AgMg2Zn2 (C2/c) was studied in ML-r2SCAN, where its imaginary part of the interband dielectric function at 2 eV equals 22.9.

Within ML-r2SCAN, La6O5S8Ti2 (P2_1/m) is found to have a vibrational frequency with the highest IR intensity of 403 cm⁻¹.